Formula, Method, Remark, Result
Pmn2_1 AgCd2GaS4 (110) grown on I-42d CuGaSe2 (110), ML-r2SCAN+rVV10 with HSE06 band edges, -, band offset VBM(AgCd2GaS4) − VBM(CuGaSe2) -1.08 eV
F-43m InP (110) grown on Fm-3m KBr (110), ML-r2SCAN+rVV10 with HSE06 band edges, -, band offset VBM(InP) − VBM(KBr) 2.38 eV
"Pnma Sb2Se3 (100) grown on I-4 Cu2ZnSnS4 (001), fit 3", ML-r2SCAN+rVV10 with HSE06 band edges, -, band offset VBM(Sb2Se3) − VBM(Cu2ZnSnS4) -0.57 eV
Pnma LaAsTe (100) grown on Ia-3 Ho2O3 (110), ML-r2SCAN+rVV10 with HSE06 band edges, 4f levels left out, band offset VBM(LaAsTe) − VBM(Ho2O3) 3.73 eV
Cmc21 Zn2PN3(100) on I4/mcm Ba3SiO5(110), ML-r2SCAN+rVV10 with HSE06 band edges, -, band offset VBM(Zn2PN3) − VBM(Ba3SiO5) 0.63 eV
I4/mmm Ba2ZrS4(001) on Pm-3m KZnF3(100), ML-r2SCAN+rVV10 with HSE06 band edges, -, band offset VBM(Ba2ZrS4) − VBM(KZnF3) 2.84 eV
Pmc21 AlInN2(010) [wurtzite (10-10)] on P-3m1 SrMg2N2(0001), ML-r2SCAN+rVV10 with HSE06 band edges, -, band offset VBM(AlInN2) − VBM(SrMg2N2) -0.77 eV
R-3m KLuS2 (10-14) grown on I4/mmm Sr3Ti2O7 (001), ML-r2SCAN+rVV10 with HSE06 band edges, -, band offset VBM(KLuS2) − VBM(Sr3Ti2O7) 1.48 eV
Pnma SrHfO3 (010) grown on I4_1/a ZrGeO4 (001), ML-r2SCAN+rVV10 with HSE06 band edges, -, band offset VBM(SrHfO3) − VBM(ZrGeO4) 1.04 eV
"Fd-3m MgSc2S4 (100) grown on Pa-3 SrN2O6 (100), fit 2", ML-r2SCAN+rVV10 with HSE06 band edges, -, band offset VBM(MgSc2S4) − VBM(SrN2O6) 2.94 eV
Fm-3m BaO (100) grown on P6_3/mmc BaAgSb (11-20), ML-r2SCAN+rVV10 with HSE06 band edges, -, band offset VBM(BaO) − VBM(BaAgSb) -2.51 eV
R-3m KTbS2(10-14) on I-42m Cu2CdSnTe4(001), ML-r2SCAN+rVV10 with HSE06 band edges, 4f levels left out, band offset VBM(KTbS2) − VBM(Cu2CdSnTe4) -1.43 eV
P4_2/mnm SnO2 (110) grown on P-3m1 MgCl2 (0001), ML-r2SCAN+rVV10 with HSE06 band edges, -, band offset VBM(SnO2) − VBM(MgCl2) -0.17 eV
"P-3m1 SrZn2As2 (0001) grown on F-43m GaAs (111)A, fit 3", ML-r2SCAN+rVV10 with HSE06 band edges, -, band offset VBM(SrZn2As2) − VBM(GaAs) 0.11 eV
I4_1/a AgTcO4 (112) grown on P2_1/c TaON (100), ML-r2SCAN+rVV10 with HSE06 band edges, -, band offset VBM(AgTcO4) − VBM(TaON) -0.78 eV
Immm Rb2PtS2 (001) grown on P4_2/n Ag4SiO4 (101), ML-r2SCAN+rVV10 with HSE06 band edges, -, band offset VBM(Rb2PtS2) − VBM(Ag4SiO4) 0.59 eV
"P-3m1 La2O2Se (01-11) grown on Fm-3m MgSe (100), fit 2", ML-r2SCAN+rVV10 with HSE06 band edges, -, band offset VBM(La2O2Se) − VBM(MgSe) -0.44 eV
P6_3mc BeO (10-10) grown on P-4m2 AlInAs2 (100) [zincblende (110)], ML-r2SCAN+rVV10 with HSE06 band edges, -, band offset VBM(BeO) − VBM(AlInAs2) -4.09 eV
Fm-3m MgO(100) on R-3m LiCoO2(10-14), ML-r2SCAN+rVV10 with HSE06 band edges, -, band offset VBM(MgO) − VBM(LiCoO2) -0.85 eV
"Pn-3m SiC2N4 (110) grown on P4/nmm LaOF (100), fit 2", ML-r2SCAN+rVV10 with HSE06 band edges, -, band offset VBM(SiC2N4) − VBM(LaOF) -1.22 eV
R-3 CaPtF6 (01-12) grown on R-3m BaGeF6 (10-10), ML-r2SCAN+rVV10 with HSE06 band edges, -, band offset VBM(CaPtF6) − VBM(BaGeF6) 1.91 eV
R3m BaTiO3(11-20) on Cmcm CsCuO(100), ML-r2SCAN+rVV10 with HSE06 band edges, -, band offset VBM(BaTiO3) − VBM(CsCuO) -2.39 eV
Fm-3m Na2Te (110) grown on F-43m AlP (110), ML-r2SCAN+rVV10 with HSE06 band edges, -, band offset VBM(Na2Te) − VBM(AlP) -0.16 eV
Pbam Ca2SnO4 (101) grown on P2/c GdTaO4 (001), ML-r2SCAN+rVV10 with HSE06 band edges, 4f levels left out, band offset VBM(Ca2SnO4) − VBM(GdTaO4) 0.39 eV
F-43m ScNiSb(110) on Pmc21 AlInN2(110) [wurtzite (10-10)], ML-r2SCAN+rVV10 with HSE06 band edges, -, band offset VBM(ScNiSb) − VBM(AlInN2) 2.13 eV
"Ibam Ba2ZnBi2 (010) grown on P6_3/mmc MoTe2 (0001), fit 2", ML-r2SCAN+rVV10 with HSE06 band edges, -, band offset VBM(Ba2ZnBi2) − VBM(MoTe2) 1.25 eV
"P4/nmm WO3 (001) grown on Pmc2_1 AlGaN2 (100) [wurtzite (11-20)], fit 3", ML-r2SCAN+rVV10 with HSE06 band edges, -, band offset VBM(WO3) − VBM(AlGaN2) -1.60 eV
R3m MoS2 (0001) grown on P-3m1 Pr2O3 (0001), ML-r2SCAN+rVV10 with HSE06 band edges, 4f levels left out, band offset VBM(MoS2) − VBM(Pr2O3) 0.96 eV
I-4 Cu2ZnSnSe4(100) on R-3c InF3(10-14), ML-r2SCAN+rVV10 with HSE06 band edges, -, band offset VBM(Cu2ZnSnSe4) − VBM(InF3) 5.13 eV
P6_3mc CdSe (11-20) grown on Cmc2_1 Mg2PN3 (100), ML-r2SCAN+rVV10 with HSE06 band edges, -, band offset VBM(CdSe) − VBM(Mg2PN3) -0.03 eV
Pnnm FeP2(001) on I4/mmm La2O2Te(102), ML-r2SCAN+rVV10 with HSE06 band edges, -, band offset VBM(FeP2) − VBM(La2O2Te) 0.03 eV
Pna2_1 MgSiN2 (120) grown on R-3m RbLaSe2 (10-14), ML-r2SCAN+rVV10 with HSE06 band edges, -, band offset VBM(MgSiN2) − VBM(RbLaSe2) -0.72 eV